A fitted model's guesses (not simulated directly):

| crystal | symmetry | system | functional | result |
|---|---|---|---|---|
| Ti<sub>3</sub>NbTe<sub>5</sub>Rh | P2<sub>1</sub>/m | (001) slab | ML-PBEsol | surface energy γ 0.39 J/m^2 |
| LiSrY(BO<sub>3</sub>)<sub>2</sub> | R-3 | - | ML-r2SCAN | electron effective mass 0.62 mₑ |